Rough figures, taken from calculations and perturbed at random

{"compound": "4H-CSi", "system": "P substitutional on C next to a F interstitial", "method": "approximate HSE06", "remark": "P_C–F_i(+2) is lower with its parts further apart", "complex binding energy for P_C⁺¹ + Fᵢ⁺¹ -> (P_C–Fᵢ)⁺² (> 0 is attractive) [eV]": -0.47}
{"compound": "bixbyite In2O3", "space_group": "Ia-3", "system": "Ge on In's site next to N on O's site", "method": "approximate HSE06", "complex binding energy for Ge_In⁺¹ + N_O⁺² -> (Ge_In–N_O)⁺³ (> 0 is attractive) [eV]": 0.52}